Crystal, Theory, Remark, Estimated optical band gap Eg from the Tauc plot [eV]
amorphous Hf61Fe39 oxide, ML-r2SCAN with HSE06's shift, a learned potential made the glass; this method failed a lab check, 4.25
amorphous Si82Ni18 oxide, ML-r2SCAN with HSE06's shift, a learned potential made the glass; this method failed a lab check, 5.56
non-crystalline 42.9Nb2O5–37.1TiO2–20SiO2 (mol%), ML-r2SCAN with HSE06's shift, a learned potential made the glass; this method failed a lab check, 4.19
non-crystalline Si0.78Mg0.18B0.04O0.327N0.982, ML-r2SCAN with HSE06's shift, a learned potential made the glass; this method failed a lab check, 4.76
non-crystalline Ge30Ga26S24Te20, ML-r2SCAN with HSE06's shift, a learned potential made the glass; this method failed a lab check, 0.83
non-crystalline Sb33Mg15Te52, ML-r2SCAN with HSE06's shift, a learned potential made the glass; this method failed a lab check, 0.95
non-crystalline 62ZrO2–38GeO2 (mol%), ML-r2SCAN with HSE06's shift, a learned potential made the glass; this method failed a lab check, 5.16
non-crystalline 61.9In2O3–15Al2O3–23SiO2 (mol%), ML-r2SCAN with HSE06's shift, a learned potential made the glass; this method failed a lab check, 2.72
non-crystalline Hf0.57Si0.29Zr0.14O0.839N0.774, ML-r2SCAN with HSE06's shift, a learned potential made the glass; this method failed a lab check, 3.50
non-crystalline Si0.72Al0.28O0.46N0.933, ML-r2SCAN with HSE06's shift, a learned potential made the glass; this method failed a lab check, 4.91
amorphous Al62Si38 oxynitride with 16% N, ML-r2SCAN with HSE06's shift, a learned potential made the glass; this method failed a lab check, 5.57
non-crystalline 35GeO2–34TiO2–31HfO2 (mol%), ML-r2SCAN with HSE06's shift, a learned potential made the glass; this method failed a lab check, 4.41
non-crystalline As26S59Se15, ML-r2SCAN with HSE06's shift, a learned potential made the glass; this method failed a lab check, 1.98
amorphous Ga16In22Sb5Se57, ML-r2SCAN with HSE06's shift, a learned potential made the glass; this method failed a lab check, 1.26
amorphous Nb41Ta39Al20 oxide, ML-r2SCAN with HSE06's shift, a learned potential made the glass; this method failed a lab check, 4.38
non-crystalline 38.6In2O3–28.8MgO–12.9Ga2O3–19.7WO3 (mol%), ML-r2SCAN with HSE06's shift, a learned potential made the glass; this method failed a lab check, 3.36
non-crystalline Se32S58Sb10, ML-r2SCAN with HSE06's shift, a learned potential made the glass; this method failed a lab check, 1.69
non-crystalline As21Hf17Te53S9, ML-r2SCAN with HSE06's shift, a learned potential made the glass; this method failed a lab check, 0.97
non-crystalline Sr0.61Ba0.39O0.4N0.4, ML-r2SCAN with HSE06's shift, a learned potential made the glass; this method failed a lab check, 2.22
non-crystalline Hf0.67Sc0.2Zr0.13O1.178N0.481, ML-r2SCAN with HSE06's shift, a learned potential made the glass; this method failed a lab check, 3.59
amorphous Hf41Zr31Ta28 oxide, ML-r2SCAN with HSE06's shift, a learned potential made the glass; this method failed a lab check, 4.90
non-crystalline 61.3SiO2–15.6Bi2O3–23.1GeO2 (mol%), ML-r2SCAN with HSE06's shift, a learned potential made the glass; this method failed a lab check, 4.67
non-crystalline 70.1SiO2–26.8MgO–3.1Al2O3 (mol%), ML-r2SCAN with HSE06's shift, a learned potential made the glass; this method failed a lab check, 6.36
non-crystalline 69.8HfO2–9.9Ta2O5–14SiO2–6.4Al2O3 (mol%), ML-r2SCAN with HSE06's shift, a learned potential made the glass; this method failed a lab check, 5.12
amorphous Al66B34 oxynitride with 24% N, ML-r2SCAN with HSE06's shift, a learned potential made the glass; this method failed a lab check, 5.38
non-crystalline 47.5SiO2–42MgO–10.5B2O3 (mol%), ML-r2SCAN with HSE06's shift, a learned potential made the glass; this method failed a lab check, 6.30
amorphous Ca58Cu22Si20 oxide, ML-r2SCAN with HSE06's shift, a learned potential made the glass; this method failed a lab check, 4.23
non-crystalline 60.7SiO2–34.6GeO2–4.7P2O5 (mol%), ML-r2SCAN with HSE06's shift, a learned potential made the glass; this method failed a lab check, 5.81
non-crystalline Ge31Hf24Se45, ML-r2SCAN with HSE06's shift, a learned potential made the glass; this method failed a lab check, 1.54
non-crystalline 61.8HfO2–21.2Al2O3–17SiO2 (mol%), ML-r2SCAN with HSE06's shift, a learned potential made the glass; this method failed a lab check, 5.79
amorphous La59Y23Al18 oxide, ML-r2SCAN with HSE06's shift, a learned potential made the glass; this method failed a lab check, 5.22
amorphous Si65Ba35 oxynitride with 8% N, ML-r2SCAN with HSE06's shift, a learned potential made the glass; this method failed a lab check, 5.57